1. LaHfO2(AsO4) (P2/c): ML-r2SCAN+rVV10 effective hole mass 3.20 m₀